Estimated by a model fitted to DFT

[ML-estimated HSE06] 3C-SiC (space group F-43m), Co_i-Ni_i pair: energy gain upon Co_i(+2) + Ni_i(+1) → Co_i–Ni_i(+3) = -0.57 eV
[estimated r2SCAN] HfO2 (space group P21/c), -1 state of N(O) diffusing via V(O), monoclinic: migration barrier = 3.05 eV